formula & space group & functional & vibrational free energy F_vib at T = 200 K [meV atom⁻¹] \\
\hline
rhombohedral lanthanum cobalt yttrium oxide La₂CoYO₆ & R3̄ & ML-r2SCAN+U & 45.9 \\
tetragonal CdIn₄As₄S & I4mm & ML-r2SCAN+rVV10 & -4.0 \\
triclinic gadolinium gallium oxide Gd₁₆Ga₈O₃₅ & P1 & ML-DFT-r2SCAN & 44.7 \\
orthorhombic rubidium silver telluride RbAgTe & Pmma & ML-DFT-r2SCAN & -36.6 \\
hexagonal V₇Ir₆Ag₈ intermetallic & P6/m & ML-DFT-r2SCAN & 2.8 \\
CaAgP & P63/mmc & ML-DFT-r2SCAN & 2.4 \\
monoclinic magnesium strontium sulfide Mg₄SrS₅ & C2/m & ML-r2SCAN+U & 22.8 \\
orthorhombic molybdenum carbide Mo₃C₂ & Ibam & ML-DFT-r2SCAN & 53.8 \\
YLaO3 & R3c & ML-DFT-r2SCAN & 36.9 \\
tetragonal strontium bismuth molybdenum oxide Sr₃Bi₂Mo₂O₁₂ & P4₂/ncm & ML-DFT-r2SCAN & 40.4 \\
monoclinic gold scandium selenide AuSc₄Se₃ & P2/c & ML-DFT-r2SCAN & 6.1 \\
orthorhombic rubidium cadmium chloride Rb₂CdCl₄ & Pnma & ML-r2SCAN+rVV10 & -22.7 \\
monoclinic potassium lithium rhodium fluoride KLiRhF₅ & C2/c & ML-DFT-r2SCAN & 38.4 \\
orthorhombic Ca₄(CN₂)N₂ & Pnma & ML-DFT-r2SCAN & 61.0 \\
cubic magnesium cobalt silicide Mg₆Co₁₆Si₇ & Fm3̄m & ML-DFT-r2SCAN & 34.3 \\
triclinic Y₃Tl₃Ag₂Sn₂S₁₄ & P1 & ML-r2SCAN+rVV10 & 4.4 \\
triclinic La₃TiAl₂InS₁₀ & P1 & ML-DFT-r2SCAN & 16.9 \\
orthorhombic Ac₃NF₆ & Pbcm & ML-DFT-r2SCAN & 19.8 \\
hexagonal tin selenide Sn₃Se₄ & P6₃/m & ML-DFT-r2SCAN & -17.7 \\
triclinic lithium manganese tungsten oxide Li₄MnW₃O₁₂ & P1 & ML-r2SCAN+U & 62.6 \\
hexagonal barium yttrium titanium oxide BaY₄Ti₃O₁₃ & P6₃ & ML-DFT-r2SCAN & 52.5 \\
orthorhombic thorium nickel carbide Th₂NiC & Cmcm & ML-DFT-r2SCAN & 0.0 \\
rhombohedral potassium zinc antimonide K₄ZnSb₂ & R3̄m & ML-r2SCAN+rVV10 & -25.6 \\
orthorhombic SnGeTe₄ & Cmc2₁ & ML-r2SCAN+rVV10 & -20.4 \\
monoclinic BaB₂MoO₆ & P2₁/c & ML-r2SCAN+U & 82.0 \\
MgBeCd2Se4 & I-42m & ML-r2SCAN+rVV10 & 7.9 \\
Sc4Sb3PO15 & R3m & ML-DFT-r2SCAN & 65.8 \\
monoclinic silver iridium oxide Ag₄Ir₅O₁₄ & C2/m & ML-DFT-r2SCAN & 49.0 \\
CdTl2Se4 & I-4 & ML-r2SCAN+rVV10 & -18.9 \\
cubic K₆SbO₅Br & F4̄3m & ML-DFT-r2SCAN & 15.7 \\
monoclinic NiGeF₆ & P2/c & ML-DFT-r2SCAN & 50.1 \\
Li4SiS4 & Pnma & ML-DFT-r2SCAN & 38.6 \\